Estimates, from a fitted model

ML-estimated volume per atom [Å³/atom]:
LiSrPC2O6: 12.58
Na3TaS4 (sodium tantalum sulfide): 22.9
Tm-Co-Pd compound Tm4Co3Pd: 18.73
SrNd2PdS5: 22.3
H2LiFeC6N6 (P2_1/c): 13.68
Pm2Tm2W2Cl2O11: 14.38
NbPtSb (niobium platinum antimonide): 20.1
Ga5ClO10: 12.43
MnAg2RhF7 (manganese silver rhodium fluoride): 13.79
MnH4CSN: 11.53
Y5Ti2B6: 16.02
RbNb3CuF9 (rubidium niobium copper fluoride): 14.13
Pr5B4C5: 15.08
NaNd2TeO6: 13.42
Rb2Al2B2S7: 25.1
Y3Si6Ir20 (Fm-3m): 15.10